These calculated values have been blurred a little, so none is exact.

The Schottky barrier to the valence band that approximate r²SCAN+rVV10 with HSE06 band edges assigns to a hexagonal Cr$_2$AlC(0001)/ferroelectric orthorhombic ZrO$_2$(210) Schottky contact (remark: this method failed a lab check: a barrier's change between two metals on one substrate) is about 4.25 eV.
For the Schottky barrier to the valence band for BaSi on Si(111), with segregated P (remark: this method failed its lab check), the approximate r²SCAN with HSE06 band edges value is about 0.20 eV.
For a ScRu/β-Ga$_2$O$_3$($\bar{2}$01) Schottky contact (remark: this method failed its lab check), the Schottky barrier to the valence band at the approximate r²SCAN with HSE06 band edges level of theory is 4.0 eV.
Method: approximate r²SCAN with HSE06 band edges; property: Schottky barrier to the valence band; structure: a Nb$_2$AlC/α-Ga$_2$O$_3$(0001) Schottky contact (remark: this method failed its lab check); value: 4.6 eV.
